Predictions of a model fitted to DFT for real and hypothetical materials (not calculations)

Compound; Space group; Case; Method; Ionization potential [eV]
NaCdF₃ (111); P-42m, no. 111; from the bulk band edges; ML-r2SCAN; 7.98
Ba₆Te₂O₃S (100); C2/m, no. 12; from the bulk band edges; ML-HSE06; 4.18